A fitted model's guesses for real and hypothetical materials (not simulated directly)

| Compound | Space group | System | Theory | Remark | Result |
|---|---|---|---|---|---|
| Cu2CdSiTeSe3 | Cm | N_Se | ML-r2SCAN with HSE06 band edges | further charges may be stable | acceptor ionization energy (0/-1) 0.12 eV |
| non-crystalline nickel-tellurium (28 at.% Ni and 72 at.% Te) | - | - | ML-DFT (r2SCAN) | a learned potential made the glass | static dielectric constant 27.7 |
| SrSbC3IO8 | Cmcm | one iodine and one strontium atom with their lattice sites swapped, charge: 0 | ML-DFT (r2SCAN) | - | site-exchange energy for two neighboring atoms 4.29 eV |
| KSr2Cr2F11 | I4/mmm | - | ML-hybrid DFT (HSE06) | - | estimated bandgap 5.82 eV |